# A fitted model's guesses for known or invented materials (not simulated directly)

[ML-HSE06] SrRh₂S₄ [P2₁/m, monoclinic], As_S (remark: further charges may be stable): (+/0) donor level above the valence band = 0.3 eV
[ML-r2SCAN+rVV10 with HSE06 band edges] AgCuCdGeS₄ [I4̄, tetragonal], In_Cd (remark: further charges may be stable): (+/0) donor level above the valence band = 1.5 eV
[ML-r2SCAN with HSE06 band edges] (H₃O)AgMoO₄ [Pna2₁, orthorhombic], Oᵢ (remark: further charges may be stable): (+/0) donor level above the valence band = 1.0 eV
[ML-r2SCAN with HSE06 band edges] YScO2Se [P21/m], F on Se's site (remark: further charges may be stable): (+/0) donor level above the valence band = 2.7 eV
[ML-DD-RSH-CAM] Y₆UO₁₂ [R3̄, rhombohedral], Nb_U (remark: further charges may be stable): (+/0) donor level above the valence band = 1.8 eV
[ML-r2SCAN+rVV10 with HSE06 band edges] GeO [P1], Ba on O's site (remark: further charges may be stable): (+/0) donor level above the valence band = 0.7 eV
[ML-HSE06] Cu₂GaBTe₄ [I4̄, tetragonal], V_Te (remark: further charges may be stable): (+/0) donor level above the valence band = 0.2 eV
[ML-r2SCAN with HSE06 band edges] Na₃PO₄ (trisodium phosphate) [Pmn2₁, orthorhombic], S_P (remark: further charges may be stable): (+/0) donor level above the valence band = 4.2 eV
[ML-r2SCAN with HSE06 band edges] AgAlO₂ (silver aluminate) [R3̄m, rhombohedral], C_O (remark: further charges may be stable): (+/0) donor level above the valence band = 0.9 eV
[ML-HSE06] ordered Mg₀.₂₅Hg₀.₇₅Se [P4̄3m, cubic], Hᵢ (remark: further charges may be stable): (+/0) donor level above the valence band = 0.8 eV
[ML-r2SCAN with HSE06 band edges] Mg₆TiO₈ [Fm3̄m, cubic], Cu_Mg (remark: further charges may be stable): (+/0) donor level above the valence band = 1.7 eV
[ML-DD-RSH-CAM] Sr2GaSbO6 [I4/m], Tm on Sr's site (remark: further charges may be stable; 4f levels left out): (+/0) donor level above the valence band = 4.4 eV